Machine-learning estimates, not calculations

| crystal | method | remark | work of separation [J/m²] |
|---|---|---|---|
| silver subfluoride (10-10) [P-3m1] on lanthanum oxyfluoride (100) [P4/nmm] | estimated r2SCAN+rVV10 | this method failed a lab check: work of separation | 1.32 |
| I-42d CuInTe2(001) on Pa-3 MgSe2(110) | estimated r2SCAN+rVV10 | - | 0.84 |